According to an ML model of a dielectric-dependent hybrid + SOC, the interface of barium titanate with SrTi$_x$Ge$_{1-x}$O$_3$ (x = 0.75), strained to NaTa$_{0.25}$Nb$_{0.75}$O$_3$ (001) (remark: this method failed a lab check) has a conduction band offset of SrTi$_{0.75}$Ge$_{0.25}$O$_3$ with respect to BaTiO$_3$ of 0.25 eV.

At the ML-r2SCAN level, the (10-12) surface of Zn2W [P-3] shows a surface energy σ of 1.68 J m⁻².